Predictions of a model fitted to DFT for materials that may not exist (not first-principles results):

In0.1875Ga0.8125As0.5625P0.4375/InAlAs (In fraction 0.375) on a (001) GaAs substrate by ML-HSE06 with spin–orbit coupling (remark: this method failed a lab check) => hole barrier from the first layer into the second 0.02 eV
Mg(0001)/Si2N2O(110) stack by ML-r2SCAN+rVV10 (remark: this method failed a lab check) => work of separation 1.59 J/m²
Y24Al7SiAg16 (space group C2/m, monoclinic) by ML-r²SCAN => plasma frequency 1.77 eV
Ta2N(10-10)/tetragonal GeO2(110) contact by ML-r2SCAN+rVV10 with HSE06 band edges (remark: this method failed a lab check) => electron barrier 0.11 eV
CaF2(110) with an AlGaN2(100) [wurtzite (11-20)] overlayer by ML-r2SCAN+rVV10 with HSE06 band edges => valence offset (film less substrate) 4.59 eV
Co5Ti2SiB2 (space group P4/mbm, tetragonal) by ML-r²SCAN => energy of formation -0.56 eV/atom
amorphous Ta53Y47 oxide by an ML model of a learned potential => density 6.09 g/cm³
Ti3Ge5B2Rh10 (space group I4/mmm, tetragonal) by ML-r²SCAN => energy of formation -0.64 eV/atom
PtS(101) with a ZrS2(0001) overlayer by ML-r2SCAN+rVV10 with HSE06 band edges => valence offset (film less substrate) -0.85 eV
ZrRuSi/Ga2AsP(110) interface by ML-r²SCAN => interface energy 0.80 J/m²
CoGe(100)/ScNbO4(010) contact by ML-r2SCAN+rVV10 with HSE06 band edges (remark: this method failed a lab check) => electron barrier 1.20 eV
Au(111)/monolayer ZrS2 contact by ML-r2SCAN+rVV10 => unrelaxed work of separation 0.62 J/m²